Machine-learning estimates, not calculations

compound	space group	system	functional	pair binding energy for neutral defects (positive if bound) [eV]
diamond cubic Si	Fd-3m	As on Si's site next to interstitial vanadium (V, which isn't a vacancy)	surrogate hybrid DFT (HSE06)	0.49